ML estimates for real and hypothetical materials:

With ML-r2SCAN+rVV10, we obtain for InZnTlBr6 (space group P312) a valence-band hole effective mass of 1.03 m_e.
Calculations on IrBa3C4 (space group C2/m) with ML-r²SCAN yield an enthalpy of formation of -0.21 eV/atom.
Calculations on AlH2SFCl2 (space group P21) with ML-r2SCAN+rVV10 yield an enthalpy of formation of -1.50 eV/atom.
With ML-r²SCAN, we obtain for RhGaSc2O6(2 1 1) (space group P2_1/c) a surface energy of 1.77 J/m².
Calculations on Rh4Si (space group R-3m) with ML-r²SCAN yield an enthalpy of formation of -0.33 eV/atom.
With ML-r²SCAN, we obtain for Li2SiSe3 (space group Cmc2_1) a mean κ_lat at room temperature with no phonon–isotope scattering (r2SCAN phonon BTE) of 3.7 W m⁻¹ K⁻¹.
With ML-r2SCAN+rVV10, we obtain for Cu2NiCo(11-20) (space group R3m) an E_vac − EF of 4.85 eV.
With ML-r²SCAN, we obtain for Sc2Sr2Te5 (space group Immm) a conduction-band effective mass of 0.60 m_e.
Calculations on antisite Sr on the Ge sublattice (Sr_Ge) in Sr2Li2Ge5O13 (space group P-1) (in the growth limit that most favours this defect) with ML-r2SCAN with HSE06 band edges (remark: further charges may be stable) yield a midgap formation energy of 3.76 eV.
With ML-r²SCAN, we obtain for Ca2Co2Ge (space group I-4m2) an enthalpy of formation of -0.16 eV/atom.
With ML-r2SCAN with HSE06 band edges, we obtain for a substitutional F impurity at the Te site (F_Te) in Mg2SiTe4 (space group I-4) (in the growth limit that most favours this defect) (remark: further charges may be stable) a midgap formation energy of 1.91 eV.
Calculations on amorphous La84Hf16 oxide with ML-r2SCAN with HSE06's shift (remark: a learned potential made the glass; this method failed a lab check) yield an estimated Tauc band gap of 5.03 eV.